Estimates for ideal, clean interfaces

{"compound": "Cmcm SrSn(010)/P2₁/c Ba₃P₁₄(010) junction", "method": "ML-predicted r2SCAN+rVV10", "remark": "this method failed a lab check: work of separation", "interface separation energy [J/m²]": 0.59}
{"compound": "Im3̄m Na(110)/P4₂/n Nb₃Si(100) junction", "method": "ML-predicted r2SCAN+rVV10", "interface separation energy [J/m²]": 1.19}
{"compound": "Fd3̄m YRh₂(100)/Pna2₁ CdP₂(100) junction", "method": "ML-predicted r2SCAN+rVV10", "remark": "this method failed a lab check: work of separation", "interface separation energy [J/m²]": 2.5}
{"compound": "P6/mmm ThNi₂(0001)/Fm3̄m Co(111) junction", "method": "ML-predicted r2SCAN+rVV10", "interface separation energy [J/m²]": 3.94}
{"compound": "Pm3̄m ErMg(111)/Im3̄m W(110) junction", "method": "ML-predicted r2SCAN+rVV10", "interface separation energy [J/m²]": 3.25}
{"compound": "Pm3̄m BaZrO₃(110)/R3̄ Ba₂BiSbO₆(112̄0) junction", "method": "ML-predicted r2SCAN+rVV10", "interface separation energy [J/m²]": 2.41}
{"compound": "P6₃/mmc Cd(101̄0)/Pm3̄m VRh₃(100) junction", "method": "ML-predicted r2SCAN+rVV10", "interface separation energy [J/m²]": 3.28}
{"compound": "I4/mmm Mn₂Au(001)/P6₄22 TaSi₂(101̄0) junction", "method": "ML-predicted r2SCAN+rVV10", "interface separation energy [J/m²]": 3.53}